Estimates, from a fitted model

# ML-estimated Debye temperature [K]; ML-estimated thermal conductivity λ [W/(m K)]; ML-estimated average volume per atom [Å³]
Fe2Ni3Ce5 170, 1.83, 21
LaNi11.8Si1.2 390, 18.0, 12.4
Nb5Si3S 450, 14.7, 15.8
BaCu2GeS2Se2 260, 0.79, 23
Pb0.6Ge0.4Se0.68Au0.32 150, 1.44, 25
CaCu1.66Au0.2P2 320, 13.5, 16.4
Co6SiMo6 460, 6.8, 12.8
CsH5N2C5O5 240, 1.85, 11.7
Co3Ge2Se2 330, 2.25, 14.9
Nb0.94Ta0.06B2 820, 84, 9.0
Ag2BaPbSe4 150, 0.436, 28
Sr2Ca2BN7 370, 3.00, 15.4
Sc6Te5 250, 2.04, 25
Mo0.3Nb0.7Te2 180, 2.46, 26
SmGe2Si 320, 18.2, 19.8
Lu2PtGa8 280, 27.7, 18.0
Mg2Tl2Ni8Sn 290, 16.2, 14.2
Li5PtSb2 260, 8.4, 17.2
PrCuBN 420, 16.5, 13.4
Mn0.9Cu0.1 420, 11.5, 13.1
cubic Mn2BPd3 (P4332) 290, 15.4, 13.3
VTe4 160, 3.31, 28
PrRhAl4Si2 420, 17.8, 18.1
Sr5La4Te4O7 240, 2.35, 23
CoS1.064Se0.266 420, 5.9, 15.1
AlSiOs 440, 20.9, 13.8
CuAgHgGeS4 230, 0.82, 21
Hf5O3 370, 11.5, 14.3
CeCo1.95Pt0.05As2 320, 3.28, 16.5
CsCdSb0.92P0.08 (P4/nmm) 150, 0.91, 36
cubic Mg2Pd3C (P4332) 270, 16.7, 13.9
LaTa2ReC 270, 14.6, 17.9